According to ML-r²SCAN+U, a (11-26) slab of CrWF6 (R-3, No. 148) has a surface energy of 1.10 J/m^2.

According to ML-r²SCAN+rVV10, a (01-15) slab of LiVO3 (R3c, No. 161) has a surface energy of 0.97 J/m^2.

According to ML-r²SCAN, a (130) slab of K3AlSc2O6 (C2/m, No. 12) has a surface energy of 0.62 J/m^2.

At the ML-r²SCAN+rVV10 level, a (001) slab of RhNi2Ge (P4_2/mnm, No. 136) shows a surface energy of 2.45 J/m^2.

According to ML-r²SCAN+rVV10, a (201) slab of TiOS (P2_13, No. 198) has a surface energy of 0.96 J/m^2.

According to ML-r²SCAN+rVV10, a (110) slab of BeGeSb2 (I-42d, No. 122) has a surface energy of 0.90 J/m^2.

At the ML-r²SCAN+rVV10 level, a (310) slab of Yb3TiO (Pm-3m, No. 221) shows a surface energy of 1.28 J/m^2.

At the ML-GGA-PBEsol level, a (011) slab of Ni6RhPt5 (Immm, No. 71) shows a surface energy of 2.40 J/m^2.